Pt(001) in contact with rutile-type SnO2(110) by ML-r2SCAN+rVV10 (remark: this method failed a lab check) → W_sep 1.74 J m⁻²
Sn(100) in contact with lithiophosphate-type Li3PO4(010) by ML-r2SCAN+rVV10 (remark: this method failed a lab check) → W_sep 0.34 J m⁻²
Pb(111) in contact with C49-type ZrSi2(001) by ML-r2SCAN+rVV10 (remark: this method failed a lab check) → W_sep 1.20 J m⁻²
NiAl(110) in contact with β-NaFeO2-type LiGaO2(100) by ML-r2SCAN+rVV10 (remark: this method failed a lab check) → W_sep 1.82 J m⁻²
Pd(111) on NiGe(011) (MnP structure) by ML-r2SCAN+rVV10 (remark: this method failed a lab check) → W_sep 3.18 J m⁻²
TiN(001) in contact with Mg-terminated aluminium diboride-type MgB2(0001) by ML-r2SCAN+rVV10 (remark: this method failed a lab check) → W_sep 1.53 J m⁻²
Rh(001) in contact with rock salt-type TiC(001) by ML-r2SCAN+rVV10 (remark: this method failed a lab check) → W_sep 3.97 J m⁻²
Cr(110) in contact with Si3N4(0001) (β-silicon nitride type) by ML-r2SCAN+rVV10 (remark: this method failed a lab check) → W_sep 3.03 J m⁻²
NiAl(110) in contact with rock salt-type NaCl(001) by ML-r2SCAN+rVV10 (remark: this method failed a lab check) → W_sep 0.25 J m⁻²
Cu(001) on SrO(110) (rock salt structure) by ML-r2SCAN+rVV10 (remark: this method failed a lab check) → W_sep 1.37 J m⁻²
Rh(111) on Ta3N5(011) (pseudobrookite structure) by ML-r2SCAN+rVV10 (remark: this method failed a lab check) → W_sep 2.15 J m⁻²
Na(110) in contact with Sr-terminated cubic perovskite-type SrVO3(001) by ML-r2SCAN+rVV10 (remark: this method failed a lab check) → W_sep 0.54 J m⁻²
TiN(001) on TiSi-ended Ti5Si3(0001) (Mn5Si3 structure) by ML-r2SCAN+rVV10 (remark: this method failed a lab check) → W_sep 1.95 J m⁻²
Zn(0001) in contact with ilmenite-type MgTiO3(0001) by ML-r2SCAN+rVV10 (remark: this method failed a lab check) → W_sep 0.68 J m⁻²
Pd(001) in contact with MgB-terminated aluminium diboride-type MgB2(10−14) by ML-r2SCAN+rVV10 (remark: this method failed a lab check) → W_sep 3.76 J m⁻²
Sn(100) in contact with Al-terminated 211 MAX-type Ti2AlC(0001) by ML-r2SCAN+rVV10 (remark: this method failed a lab check) → W_sep 1.46 J m⁻²
Cu(001) in contact with caesium chloride-type RuSi(110) by ML-r2SCAN+rVV10 (remark: this method failed a lab check) → W_sep 3.31 J m⁻²
NiAl(110) in contact with X2 oxyorthosilicate-type Y2SiO5(001) by ML-r2SCAN+rVV10 (remark: this method failed a lab check) → W_sep 1.10 J m⁻²
Re(0001) on SrF2(111) (fluorite structure) by ML-r2SCAN+rVV10 (remark: this method failed a lab check) → W_sep 0.55 J m⁻²
Ga(010) in contact with Zr-terminated orthorhombic perovskite-type SrZrO3(101) by ML-r2SCAN+rVV10 (remark: this method failed a lab check) → W_sep 1.05 J m⁻²
Cr(110) in contact with Mg-terminated cubic perovskite-type KMgF3(001) by ML-r2SCAN+rVV10 (remark: this method failed a lab check) → W_sep 0.59 J m⁻²
Cu(001) in contact with rock salt-type NaF(001) by ML-r2SCAN+rVV10 (remark: this method failed a lab check) → W_sep 0.38 J m⁻²
Cu(001) in contact with CrB-type VB(101) by ML-r2SCAN+rVV10 (remark: this method failed a lab check) → W_sep 3.66 J m⁻²
Fe(110) in contact with B-terminated CuAl2-type Ta2B(001) by ML-r2SCAN+rVV10 (remark: this method failed a lab check) → W_sep 4.95 J m⁻²
Sn(100) in contact with FeB-type TiB(210) by ML-r2SCAN+rVV10 (remark: this method failed a lab check) → W_sep 2.21 J m⁻²
Mg(0001) in contact with anti-CdI2-type Nb2C(01−12) by ML-r2SCAN+rVV10 (remark: this method failed a lab check) → W_sep 2.43 J m⁻²
Cr(110) on NiSi(011) (MnP structure) by ML-r2SCAN+rVV10 (remark: this method failed a lab check) → W_sep 3.73 J m⁻²
K(110) on MgWO4(−111) (wolframite structure) by ML-r2SCAN+rVV10 (remark: this method failed a lab check) → W_sep 0.83 J m⁻²
TiN(001) on Sr-ended SrHfO3(010) (orthorhombic perovskite structure) by ML-r2SCAN+rVV10 (remark: this method failed a lab check) → W_sep 0.95 J m⁻²
Mg(0001) in contact with N-terminated ε-Fe2N-type Ta2N(0001) by ML-r2SCAN+rVV10 (remark: this method failed a lab check) → W_sep 2.18 J m⁻²
Nb(110) on MgGa2O4(001) (spinel structure) by ML-r2SCAN+rVV10 (remark: this method failed a lab check) → W_sep 1.55 J m⁻²
CuAu(101) in contact with scheelite-type LiYF4(112) by ML-r2SCAN+rVV10 (remark: this method failed a lab check) → W_sep 0.44 J m⁻²